Output of a DFT surrogate for real and hypothetical materials

We ran ML-r2SCAN on orthorhombic BaPd5Ga2 (Immm) and found that its heat of formation with spin-orbit effects included is -0.63 eV per atom.
When orthorhombic SF4 (P2_12_12_1) is calculated with ML-r2SCAN+rVV10, the Poisson's ratio σ is 0.296.
We ran ML-r2SCAN+rVV10 on tetragonal Al8CuSi2Sb2Au (P4/mmm) and found that its ωp,min is 2.28 eV.
We ran ML-r2SCAN + spin-orbit coupling on monoclinic Mg2Al2In2Si2Se9S3 (C2) and found that its k-linear conduction-band spin-splitting coefficient is 0.0762 eV Å.
We ran ML-r2SCAN+rVV10 on tetragonal CsLiTe (P4/nmm) and found that its splitting between the lowest and second-lowest conduction bands is 0.13 eV.
We ran ML-r2SCAN on rhombohedral SrIr4CuIn2 (R-3m) and found that its mean acoustic wave velocity is 2.01 km s⁻¹.
When hexagonal ScNb6Sn6 (P6/mmm) is calculated with ML-r2SCAN, the average imaginary part of the interband relative permittivity (800–2500 nm) is 43.0.
We ran ML-r2SCAN on orthorhombic Tb4V4Si3Ge (Pnma) and found that its A^U is 0.53.